Estimated by a model fitted to DFT

Crystal	Symmetry	Case	Functional	Result
monoclinic HfO2	P21/c	Lu on Hf's site next to interstitial Ni	ML-HSE06	binding energy (positive if they attract) (Lu_Hf(-1) + Ni_i(-1) → Lu_Hf–Ni_i(-2)) 0.04 eV
cubic indium oxide	-	Be–N defect pair (BeIn–NO)	ML-predicted HSE06	binding energy (positive if they attract) (Be_In(0) + N_O(+3) → Be_In–N_O(+3)) 2.91 eV
β-Ga2O3	C2/m	As on O's site next to interstitial F	ML-predicted HSE06	binding energy (positive if they attract) (Fermi level at the host's own trapped hole's level) 1.64 eV
beta-Si3N4	P63/m	Sc on Si's site next to a vacancy of Si	surrogate HSE06	binding energy (positive if they attract) (Sc_Si(0) + v_Si(0) → Sc_Si–v_Si(0)) 1.75 eV
gallium nitride	-	Hf–Hf defect pair (HfGa–HfGa)	ML-predicted HSE06	binding energy (positive if they attract) (Fermi level at mid-gap) -0.37 eV
aluminum nitride	-	La–O defect pair (LaAl–ON)	ML-HSE06	binding energy (positive if they attract) (between neutral defects) 1.12 eV
corundum (alumina)	-	Sn–Be defect pair (Sn_Al–Be_i)	surrogate HSE06	binding energy (positive if they attract) (Sn_Al(+1) + Be_i(+2) → Sn_Al–Be_i(+3)) -0.87 eV
α-quartz silica	-	C–Li defect pair (C_Si–Li_i)	ML-estimated HSE06	binding energy (positive if they attract) (C_Si(+1) + Li_i(+1) → C_Si–Li_i(+2)) -0.51 eV
3C-silicon carbide	-	Cl–Cl defect pair (ClC–ClSi)	estimated HSE06	binding energy (positive if they attract) (Fermi level at the valence band's top) -1.94 eV
germanium	-	Te–Zn defect pair (TeGe–ZnGe)	surrogate HSE06	binding energy (positive if they attract) (between neutral defects) 2.95 eV
aluminum arsenide	-	B–O defect pair (B_Al–O_i)	ML-HSE06	binding energy (positive if they attract) (between neutral defects) 0.38 eV
rutile tin dioxide	-	Al–Sc defect pair (AlSn–ScSn)	ML-HSE06	binding energy (positive if they attract) (between neutral defects) 0.79 eV
IGZO	P2/m, No. 10	In–Zn defect pair (InZn–ZnGa), modeled as an ordered alloy	ML-estimated HSE06	binding energy (positive if they attract) (between neutral defects) 2.85 eV
cubic Sc2O3	Ia-3	Ge on Sc's site next to Zr on Sc's site	ML-estimated HSE06	binding energy (positive if they attract) (Ge_Sc(+1) + Zr_Sc(+1) → Ge_Sc–Zr_Sc(+2)) -0.07 eV
cadmium telluride	-	Br–Cl defect pair (BrTe–ClTe)	estimated HSE06	binding energy (positive if they attract) (Br_Te(+1) + Cl_Te(+1) → Br_Te–Cl_Te(+2)) -0.1 eV
indium phosphide	-	La–Mo defect pair (LaIn–MoIn)	ML-HSE06	binding energy (positive if they attract) (between neutral defects) 0.15 eV
zinc-blende Si0.5Ge0.5	-	vacancy–Mn defect pair (V_Si–Mn_i), modeled as an ordered alloy	surrogate HSE06	binding energy (positive if they attract) (Fermi level at the valence band's top) 1.54 eV
anatase titanium dioxide	-	Ag–Zr defect pair (AgTi–ZrTi)	surrogate HSE06	binding energy (positive if they attract) (between neutral defects) 0.04 eV
HfZrO4	Pc	In on Hf's site next to interstitial Cu, an ordered alloy	ML-estimated HSE06	binding energy (positive if they attract) (In_Hf(-1) + Cu_i(+1) → In_Hf–Cu_i(0)) 0.38 eV
rhombohedral perovskite lanthanum aluminate	-	Na–S defect pair (NaLa–SO)	estimated HSE06	binding energy (positive if they attract) (between neutral defects) 3.49 eV
cuprite (cuprous oxide)	-	Sr–H defect pair (Sr_Cu–H_i)	surrogate HSE06	binding energy (positive if they attract) (Sr_Cu(+1) + H_i(0) → Sr_Cu–H_i(+1)) 0.28 eV
monoclinic zirconia	-	Be–F defect pair (BeZr–FO)	ML-HSE06	binding energy (positive if they attract) (between neutral defects) 4.31 eV
boron nitride	F-43m, No. 216	Mg–vacancy defect pair (MgB–VN)	ML-predicted HSE06	binding energy (positive if they attract) (Mg_B(0) + v_N(+2) → Mg_B–v_N(+2)) 4.29 eV
diamond cubic Si	Fd-3m	Cl on Si's site next to Sn on Si's site	ML-HSE06	binding energy (positive if they attract) (Cl_Si(+1) + Sn_Si(0) → Cl_Si–Sn_Si(+1)) 0.56 eV
gallium phosphide	-	C–Fe defect pair (C_P–Fe_i)	surrogate HSE06	binding energy (positive if they attract) (Fermi level at mid-gap) 0.68 eV
cubic yttrium oxide	Ia-3, No. 206	Si–Sr defect pair (SiY–SrY)	ML-predicted HSE06	binding energy (positive if they attract) (Si_Y(+2) + Sr_Y(-1) → Si_Y–Sr_Y(+1)) 0.83 eV